Surrogate-model predictions

1. hexagonal TaB2(10-11) grown on tetragonal Fe2B(101): ML-estimated r2SCAN+rVV10 work of interfacial separation 3.39 J m⁻²
2. P63/mmc Mg(10-11) on Pnnm InS(010): ML-estimated r2SCAN+rVV10 (remark: this method failed a lab check: work of separation) work of interfacial separation 1.73 J m⁻²
3. tetragonal TaP(103) grown on fcc Pd(110): ML-estimated r2SCAN+rVV10 work of interfacial separation 3.61 J m⁻²
4. cubic HfN(100) grown on monoclinic ZnV2O6(201): ML-estimated r2SCAN+rVV10 (remark: this method failed a lab check: work of separation) work of interfacial separation 2.72 J m⁻²
5. cubic GeTe(110) grown on orthorhombic Zn2SnO4(010) [spinel (110)]: ML-estimated r2SCAN+rVV10 work of interfacial separation 1.4 J m⁻²
6. orthorhombic MoP2(010) grown on orthorhombic ZrPtGe(100): ML-estimated r2SCAN+rVV10 work of interfacial separation 3.19 J m⁻²
7. hexagonal TaB2(10-11) grown on orthorhombic V2B3(010): ML-estimated r2SCAN+rVV10 work of interfacial separation 4.47 J m⁻²
8. cubic Ba3SnO(110) grown on hexagonal GaN(11-20): ML-estimated r2SCAN+rVV10 (remark: this method failed a lab check: work of separation) work of interfacial separation 1.09 J m⁻²